* HfSi(110) [Pnma] contact to Cu2GeS3(010) [Cc]: ML-r2SCAN+rVV10 with HSE06 band edges (remark: this method failed a lab check) n-type Schottky barrier 0.50 eV
* Pd7Bi8 in P-3m1: ML-r2SCAN+rVV10 G-modulus 24.0 GPa
* Ag1 As1 Fe2 S2 in I-4m2, #119, Ag vacancy: ML-DD-RSH-CAM (remark: further charges may be stable) acceptor level (0/1−) above Ev 0.24 eV
* GaAs with an a-Al0.6Be0.4O1.3 overlayer: ML-r2SCAN with hybrid band edges (remark: a learned potential made the glass; this method failed a lab check) band offset CBM(Al0.6Be0.4O1.3) − CBM(GaAs) 2.62 eV
* Si0.71Al0.29O0.2N1.11 glass: ML-r2SCAN+rVV10 (remark: a learned potential made the glass) volumetric mass density 3.03 g/cm^3
* lanthanum yttrium copper germanide LaYCu2Ge2 in P-3m1, #164, (0001) face: ML-RPBE ΔE_N (RPBE) -0.96 eV
* barium magnesium oxide BaMg2O3 in I4mm, #107: ML-r2SCANh electronic dielectric constant 3.35
* RuAl(110) on top of antifluorite-type Na2O(111): ML-r2SCAN+rVV10 with HSE06 band edges n-type Schottky barrier 2.46 eV
* calcium iridium selenide Ca15IrSe16 in Fmmm, #69: ML-r²SCAN G-modulus 33.2 GPa
* uranium zirconium nitride UZrN2 in Fd-3m, #227, (331) face: ML-r²SCAN vacuum work function 2.72 eV
* Y-La-Cu compound YLa2Cu in P4mm, #99: ML-r²SCAN Drude plasma energy ħΩ_p 3.15 eV
* Ga2 Ge1 Mg1 N4 in I-42m, #121, Fe atom occupying a Mg lattice site: ML-HSE06 (remark: further charges may be stable) acceptor level (0/1−) above Ev 3.80 eV
* Sr-Pd-Au-In compound SrPdAuIn2 in P4/nmm, #129: ML-r²SCAN enthalpy of formation -0.66 eV per atom
* Al4Sb3As in P-43m, interstitial Fe, in the growth that favours it most: ML-r2SCAN+rVV10 with HSE06 band edges (remark: further charges may be stable) formation energy ΔEf with the Fermi level at the center of the bandgap 2.30 eV
* Se76Ge15Te9 glass: ML-r2SCAN+rVV10 (remark: a learned potential made the glass) volumetric mass density 4.36 g/cm^3
* Mg-Fe-Ga compound MgFe2Ga in Pmma, #51: ML-r²SCAN Drude plasma energy ħΩ_p 4.47 eV
* Li4FeNbW2O12 in P1, (011) surface: ML-r2SCAN+U surface energy σ 0.92 J/m²
* CaYCu2 in P4/mmm: ML-r²SCAN Drude plasma energy ħΩ_p 5.20 eV
* zinc beryllium oxide ZnBe15O16 in R3m, #160: ML-r²SCAN (remark: without LO-TO splitting) highest optical phonon frequency at Γ 990 cm⁻¹
* Fm-3m Al(111) on Fm-3m Mg2Ge(110): ML-r2SCAN+rVV10 (remark: this method failed a lab check) ideal work of separation 1.14 J/m²
* B30 Cd3 Cs1 Mg6 Ti11 Zn1 in P3m1, #156: ML-r²SCAN estimated band-gap energy 0.00 eV
* dimanganese phosphide (Mn2P) in P-62m, #189, (11-21) face: an ML model of the study of adsorption in HSE06 (starting from r2SCAN's structures) HSE06 ΔE_ads(H) -0.87 eV
* amorphous Fe96P4 oxynitride with 12% N: ML-r2SCAN+rVV10 (remark: a learned potential made the glass) Young modulus 102 GPa
* Sr-La-Al compound SrLaAl4 in F-43m, #216, (311) face: ML-r²SCAN surface energy σ 0.98 J/m²